# ML estimates for materials that may not exist

At the ML-r²SCAN+rVV10 level, Se-Si-Ge glass (20 at.% Si and 18 at.% Ge, balance Se) (remark: a learned potential made the glass) shows a formation energy E_f of -0.30 eV atom⁻¹.
According to ML-r²SCAN, non-crystalline Ta-B-Zr (34 at.% B and 7 at.% Zr, balance Ta) (remark: a learned potential made the glass) has a formation energy E_f of -0.24 eV atom⁻¹.
At the ML-r²SCAN+rVV10 level, aluminum boron silicon barium oxide glass (Si/(Al+B+Si+Ba) = 0.19, B/(Al+B+Si+Ba) = 0.18, Ba/(Al+B+Si+Ba) = 0.11) (remark: a learned potential made the glass) shows a formation energy E_f of -3.07 eV atom⁻¹.
At the ML-r²SCAN+rVV10 level, silicon boron tantalum oxide glass (B/(Si+B+Ta) = 0.26, Ta/(Si+B+Ta) = 0.13) (remark: a learned potential made the glass) shows a formation energy E_f of -2.87 eV atom⁻¹.
According to ML-r²SCAN+rVV10, Sb-Te-S-As glass (27 at.% Te, 14 at.% S and 13 at.% As, balance Sb) (remark: a learned potential made the glass) has a formation energy E_f of 0.01 eV atom⁻¹.
According to ML-r²SCAN+rVV10, Zr-Si-Hf-O glass (cation ratio Zr:Si:Hf = 52:42:6) (remark: a learned potential made the glass) has a formation energy E_f of -3.34 eV atom⁻¹.
At the ML-r²SCAN+rVV10 level, amorphous Sn67Ga18Hf9Al6 oxide (remark: a learned potential made the glass) shows a formation energy E_f of -2.03 eV atom⁻¹.
According to ML-r²SCAN, non-crystalline Zr-Si-Al (21 at.% Si and 11 at.% Al, balance Zr) (remark: a learned potential made the glass) has a formation energy E_f of -0.42 eV atom⁻¹.
At the ML-r²SCAN+rVV10 level, hafnium strontium oxide glass (Sr/(Hf+Sr) = 0.38) (remark: a learned potential made the glass) shows a formation energy E_f of -3.60 eV atom⁻¹.
According to ML-r²SCAN+rVV10, tantalum hafnium strontium titanium oxide glass (Hf/(Ta+Hf+Sr+Ti) = 0.21, Sr/(Ta+Hf+Sr+Ti) = 0.08, Ti/(Ta+Hf+Sr+Ti) = 0.04) (remark: a learned potential made the glass) has a formation energy E_f of -3.22 eV atom⁻¹.
At the ML-r²SCAN+rVV10 level, Se-Sb glass (9 at.% Sb, balance Se) (remark: a learned potential made the glass) shows a formation energy E_f of 0.05 eV atom⁻¹.
According to ML-r²SCAN+rVV10, tungsten zinc silicon oxide glass (Zn/(W+Zn+Si) = 0.35, Si/(W+Zn+Si) = 0.22) (remark: a learned potential made the glass) has a formation energy E_f of -2.25 eV atom⁻¹.
According to ML-r²SCAN+rVV10, titanium barium niobium oxide glass (Ba/(Ti+Ba+Nb) = 0.2, Nb/(Ti+Ba+Nb) = 0.13) (remark: a learned potential made the glass) has a formation energy E_f of -3.31 eV atom⁻¹.
At the ML-r²SCAN+rVV10 level, Se-Sb-As glass (12 at.% Sb and 11 at.% As, balance Se) (remark: a learned potential made the glass) shows a formation energy E_f of -0.01 eV atom⁻¹.
According to ML-r²SCAN+rVV10, Hf-Zr-Ti-O glass (cation ratio Hf:Zr:Ti = 59:31:10) (remark: a learned potential made the glass) has a formation energy E_f of -3.67 eV atom⁻¹.
At the ML-r²SCAN+rVV10 level, zirconium lanthanum hafnium germanium oxide glass (La/(Zr+La+Hf+Ge) = 0.25, Hf/(Zr+La+Hf+Ge) = 0.24, Ge/(Zr+La+Hf+Ge) = 0.2) (remark: a learned potential made the glass) shows a formation energy E_f of -3.35 eV atom⁻¹.